Rough figures, taken from calculations and perturbed at random.

The approximate r²SCAN+rVV10 with HSE06 band edges number for the hole barrier from the lower sheet into the upper of 1L-HfSeS/1L-InSe (remark: this method failed a lab check: barrier for holes) is about 0.0 eV.
The approximate DFT-r2SCAN result for the migration barrier (along [0 0 1]) of migration of the Cu interstitial in rutile titanium dioxide (q=+1) is 0.34 eV.
Our approximate r²SCAN with HSE06 band edges estimate of the hole barrier for c-BN(110) contacted by WB (remark: this method failed its lab check) is about 2.5 eV.
If you need the valence offset (film less substrate) for the PbS(111)/Ca2AsI(0001) interface, approximate r²SCAN+rVV10 with HSE06 band edges gives -0.09 eV.
System: a N atom occupying an O lattice site complexed with a F atom occupying an O lattice site in α-quartz germanium dioxide (P3121, no. 152) (remark: F_O–N_O(0) has rearranged away from the named sites); functional: approximate DFT-HSE06; binding energy (positive if they attract) (between neutral defects): 3.8 eV.
We consider the Mg–vacancy pair moving on the Hf sublattice in monoclinic hafnium oxide (q=-6) (remark: The guest and the vacancy have formal charges of one sign, so they may repel, and be kept together only by the definition), for which the approximate DFT-r2SCAN migration barrier (along [0 0 1]) is 2.4 eV.
We report the approximate r²SCAN+rVV10 unrelaxed work of separation for monolayer PtSe2 on RuAl(110) (remark: the sheet didn't stay whole) as about 2.31 J/m².
Note on 1L-MoSSe/1L-ZrSe2 (remark: this method failed a lab check: barrier for holes): hole barrier from the lower sheet into the upper with approximate r²SCAN+rVV10 with HSE06 band edges is about -0.60 eV.
